Learned estimates of DFT results (not calculations):

[ML-r2SCAN] WIr2Zn [P4/mmm]: volume-normalised absorption cross-section of a small spherical particle in water over 700–1350 nm = 4.87 μm²/μm³
[ML-r2SCAN] V4Ga2N [I41/amd]: volume-normalised absorption cross-section of a small spherical particle in water over 700–1350 nm = 4.00 μm²/μm³
[ML-r2SCAN] Zr12Al2Cu43Ag7 [Immm]: volume-normalised absorption cross-section of a small spherical particle in water over 700–1350 nm = 4.31 μm²/μm³
[ML-r2SCAN+rVV10] Y8Sb3Te4As [R-3m, #166]: volume-normalised absorption cross-section of a small spherical particle in water over 700–1350 nm = 17.2 μm²/μm³
[ML-r2SCAN] Sc5In3Cu12Sn2 [P4/mmm, #123]: volume-normalised absorption cross-section of a small spherical particle in water over 700–1350 nm = 5.66 μm²/μm³
[ML-r2SCAN] Sc4Pt2Al [R-3m, #166]: volume-normalised absorption cross-section of a small spherical particle in water over 700–1350 nm = 6.76 μm²/μm³
[ML-r2SCAN] TaNiRhAl [P4mm, #99]: volume-normalised absorption cross-section of a small spherical particle in water over 700–1350 nm = 5.25 μm²/μm³
[ML-r2SCAN] Zr4Ga8Co3Ru9 [P-3m1]: volume-normalised absorption cross-section of a small spherical particle in water over 700–1350 nm = 4.30 μm²/μm³
[ML-r2SCAN] NiPdPtAl [F-43m, #216]: volume-normalised absorption cross-section of a small spherical particle in water over 700–1350 nm = 5.11 μm²/μm³
[ML-r2SCAN] Ca2YbReO6 [Fm-3m, #225]: volume-normalised absorption cross-section of a small spherical particle in water over 700–1350 nm = 9.7 μm²/μm³
[ML-r2SCAN] Ti3Pt2Al3 [Cmcm, #63]: volume-normalised absorption cross-section of a small spherical particle in water over 700–1350 nm = 4.86 μm²/μm³
[ML-r2SCAN] Y3Zr3Zn6Cu10 [Fm-3m]: volume-normalised absorption cross-section of a small spherical particle in water over 700–1350 nm = 5.21 μm²/μm³
[ML-r2SCAN] Y2TiPt2In3 [Amm2]: volume-normalised absorption cross-section of a small spherical particle in water over 700–1350 nm = 4.04 μm²/μm³
[ML-r2SCAN] RuCu2Al2 [I4/mmm, #139]: volume-normalised absorption cross-section of a small spherical particle in water over 700–1350 nm = 5.64 μm²/μm³
[ML-r2SCAN] Ba8PtAg2Au [Immm, #71]: volume-normalised absorption cross-section of a small spherical particle in water over 700–1350 nm = 7.79 μm²/μm³
[ML-r2SCAN] Y7Zn3H2 [Cmmm, #65]: volume-normalised absorption cross-section of a small spherical particle in water over 700–1350 nm = 6.21 μm²/μm³
[ML-r2SCAN+rVV10] Nd3NpCoSb2Te [Amm2]: volume-normalised absorption cross-section of a small spherical particle in water over 700–1350 nm = 6.25 μm²/μm³
[ML-r2SCAN] CaPd7Te2 [P3m1]: volume-normalised absorption cross-section of a small spherical particle in water over 700–1350 nm = 6.58 μm²/μm³
[ML-r2SCAN] LiLu4Ge4 [Pnma, #62]: volume-normalised absorption cross-section of a small spherical particle in water over 700–1350 nm = 5.34 μm²/μm³
[ML-r2SCAN] Sr9Mg21Al2Ga4 [Cmmm, #65]: volume-normalised absorption cross-section of a small spherical particle in water over 700–1350 nm = 4.40 μm²/μm³
[ML-r2SCAN+rVV10] Nb3Ga4Te15MoAu [R-3m]: volume-normalised absorption cross-section of a small spherical particle in water over 700–1350 nm = 4.29 μm²/μm³
[ML-r2SCAN] Hf2Sc3Zn45Ir10 [I4_1/amd, #141]: volume-normalised absorption cross-section of a small spherical particle in water over 700–1350 nm = 4.41 μm²/μm³
[ML-r2SCAN] Ge2Bi [I4/mmm, #139]: volume-normalised absorption cross-section of a small spherical particle in water over 700–1350 nm = 1.80 μm²/μm³
[ML-r2SCAN] AlHfZr2C [P4/mmm, #123]: volume-normalised absorption cross-section of a small spherical particle in water over 700–1350 nm = 5.16 μm²/μm³